Crystal & Symmetry & System & Theory & Remark & ΔH$_{f}$ (E$_{F}$ = E$_{VBM}$ + E$_{g}$/2) [eV] \\
\hline
Sr$_{3}$Ge$_{2}$As$_{4}$ & No. 15 & $\mathrm{Se_{As}}$, in the growth that favours it most & ML-r2SCAN+rVV10 with HSE06 band edges & further charges may be stable & 0.75 \\